Surrogate-model predictions

Within ML-predicted r²SCAN+rVV10, a film of cubic Fe<sub>3</sub>Si(110) on orthorhombic Sb<sub>2</sub>Se<sub>3</sub>(101) (remark: this method failed a lab check: work of separation) is found to have an interface separation energy of 2.03 J/m2. a film of hexagonal Ni<sub>3</sub>N(0001) on cubic Cs(111) was studied in ML-predicted r²SCAN+rVV10, where its interface separation energy equals 1.27 J/m2. Within ML-predicted r²SCAN+rVV10, R-3m RbHoSe2(0001) on F-43m GaAs(110) is found to have an interface separation energy of 0.19 J/m2. a film of monoclinic NbSb<sub>2</sub>(20-1) on orthorhombic Y<sub>4</sub>C<sub>5</sub>(110) was studied in ML-predicted r²SCAN+rVV10, where its interface separation energy equals 1.74 J/m2. Within ML-predicted r²SCAN+rVV10, a film of cubic Au(111) on orthorhombic CaPtO<sub>3</sub>(110) (remark: this method failed a lab check: work of separation) is found to have an interface separation energy of 1.73 J/m2. a film of rhombohedral Ni<sub>3</sub>S<sub>2</sub>(01-12) on cubic LaMg(110) was studied in ML-predicted r²SCAN+rVV10, where its interface separation energy equals 3.2 J/m2. a film of tetragonal CuAu(110) on cubic KZnF<sub>3</sub>(110) was studied in ML-predicted r²SCAN+rVV10 (remark: this method failed a lab check: work of separation), where its interface separation energy equals 0.59 J/m2. Within ML-predicted r²SCAN+rVV10, a film of cubic VRh<sub>3</sub>(100) on cubic CaS(100) (remark: this method failed a lab check: work of separation) is found to have an interface separation energy of 1.38 J/m2. a film of tetragonal WSi<sub>2</sub>(101) on trigonal TiSe<sub>2</sub>(0001) was studied in ML-predicted r²SCAN+rVV10, where its interface separation energy equals 0.7 J/m2. a film of monoclinic Bi<sub>2</sub>In<sub>4</sub>S<sub>9</sub>(001) on tetragonal SnO(001) was studied in ML-predicted r²SCAN+rVV10, where its interface separation energy equals 0.44 J/m2. a film of hexagonal MoTe<sub>2</sub>(0001) on tetragonal HfGeO<sub>4</sub>(112) was studied in ML-predicted r²SCAN+rVV10, where its interface separation energy equals 0.52 J/m2. Within ML-predicted r²SCAN+rVV10, Au(001) on V<sub>2</sub>C(110) (remark: this method has passed no lab check, and failed one on pairs that react) is found to have a work of interfacial separation per unit area of 3.45 J/m2. Within ML-predicted r²SCAN+rVV10, Ca(111) on MoB2(01−12) (rhombohedral MoB2 structure) (remark: this method has passed no lab check, and failed one on pairs that react) is found to have a work of interfacial separation per unit area of 2.36 J/m2. a film of tetragonal ZrH<sub>2</sub>(101) on cubic ZnTe(110) was studied in ML-predicted r²SCAN+rVV10 (remark: this method failed a lab check: work of separation), where its interface separation energy equals 0.92 J/m2. a film of tetragonal CuMnAs(100) on orthorhombic BaPdS<sub>2</sub>(110) was studied in ML-predicted r²SCAN+rVV10 (remark: this method failed a lab check: work of separation), where its interface separation energy equals 1.26 J/m2. Within ML-predicted r²SCAN+rVV10, a film of hexagonal V<sub>2</sub>AlC(0001) on orthorhombic CrB(111) is found to have an interface separation energy of 5.92 J/m2.